Estimates only: a machine-learned model predicted what each named method would give, and no value below is a calculation or measurement. Some random noise has been added.

Method: ML-predicted r2SCAN+rVV10; property: separation energy per unit area (after relaxation, impurity kept on the side that minimizes the energy); structure: Ir(111)/fluorite-type SrF2(110) with C at 5.3 atoms per nm² between film and substrate (remark: this method failed a lab check: a work of adhesion's change between two substrates); value: about 0.4 J/m².
Note that the ML-predicted r2SCAN+rVV10 work of separation (relaxed, with the impurity staying on whichever surface gives the lower energy) for a layer of Nb(110) on a substrate of scheelite-type LiYF4(101) with Al at 12.0 atoms per nm² sandwiched between them (remark: this method failed a lab check: a work of adhesion's change between two substrates) is 0.8 J/m².
In ML-predicted r2SCAN+rVV10, the impurity-modified work of separation associated with Si-ended Mo3Si(110) (A15 structure) coated with Pb(001), with C at 6.0 atoms per nm² at the boundary (remark: this method has passed no lab check, and failed one on pairs that react) is 1.0 J/m2.
The ML-predicted r2SCAN number for the interfacial work of separation (both surfaces relaxed, impurity retained by the one that binds it more strongly) of Sb(0001) bonded to cubic perovskite-type KMgF3(110) with 10.5 atoms of Cl per square nanometre in between (remark: not checked against measurements) is about 0.2 J/m².
In the case of Sb(0001) deposited over S at 0.89 monolayer coverage on Ta-ended Ta2N(10-11) (ε-Fe2N structure) (remark: this method has passed no lab check, and failed one on pairs that react), the separation energy per unit area (after relaxation, impurity kept on the side that minimizes the energy) from ML-predicted r2SCAN+rVV10 is 0.4 J/m2.
